Output of a DFT surrogate for possibly hypothetical materials:

compound & space group & system & functional & remark & result \\
\hline
Ba$_2$ZnHgS$_2$O$_2$ & P3m1, No. 156 & (01-12) surface, from the bulk band edges & ML-DFT-HSE06 & - & ionization energy 5.15 eV \\
Hf$_4$Ni$_4$Ga$_2$SbAs & I-42m, No. 121 & $\mathrm{Ga_{i}}$, in the growth that favours it most & ML-r²SCAN with HSE06 band edges & further charges may be stable & formation energy with Fermi level in mid gap 3.32 eV \\
Ga$_4$SnAs$_2$Te & I-4, No. 82 & - & ML-HSE06+D3 & - & predicted band gap 0.84 eV \\
CsZn₂Pt₃CO₁₁ & F222, orthorhombic & - & ML-DFT-r2SCAN & - & shear modulus 38.2 GPa \\
monolayer SnO/Al(110) interface & - & - & ML-r²SCAN+rVV10 with HSE06 band edges & this method failed a lab check & electron barrier 1.63 eV \\
monolayer MoSSe (S side down)/Al(100) interface & - & - & ML-r²SCAN+rVV10 with HSE06 band edges & this method failed a lab check & electron barrier 0.39 eV \\
amorphous Si71N18H11 at 2.437 g/cm³ & - & - & ML-r²SCAN+rVV10 & a learned potential made the glass & formation energy -0.11 eV/atom \\
Mg$_2$Pd$_3$O$_8$ & C2/m, No. 12 & - & ML-DFT-r2SCAN & - & bulk modulus 134 GPa \\